Estimates, from a fitted model

For each compound: ML-estimated highest phonon frequency [cm⁻¹]; ML-estimated Debye characteristic temperature [K]
Tl5Nb2S4Br9 (Immm): 392, 131
Er3Se4Pb2P3O24: 1073, 326
In2NiSe4: 265, 184
Be3TcCl10: 659, 202
Dy2MnCoO6: 634, 424
BrFeS: 428, 208
GdNiSb: 195, 299
Sc0.98Y0.02H1.96N0.02: 1301, 669
TbFe3(NO3)4: 1301, 371
Co3Sn2S1.9Te0.1: 391, 335
Li7Zr3H2N7: 1487, 574
RbNa2Mn9As6Sb: 272, 240
Sn3Ga2Sb4: 188, 220
K2TeH6SeS10: 1711, 209
WO1.6S0.4: 707, 355
LiAgGe2: 347, 257
CeBiS3 (Pnma): 290, 236
AlGaF6: 684, 518
Fe4C3: 782, 554
BiS: 248, 165
CsHCN2: 3208, 190
Mo0.1Ti0.9Co2O4: 732, 502
ZnHg2S3: 340, 201